Rough figures, taken from calculations and perturbed at random

1. monoclinic ordered Hf$_{0.5}$Zr$_{0.5}$O$_{2}$ (space group Pc, No. 7), F$_{\mathrm{O}}$-V$_{\mathrm{O}}$ pair, an ordered alloy: approximate HSE pair binding energy (F$_{\mathrm{O}}^{+1}$ + V$_{\mathrm{O}}^{0}$ -> (F$_{\mathrm{O}}$–V$_{\mathrm{O}}$)$^{+1}$, energy released on pairing) -0.09 eV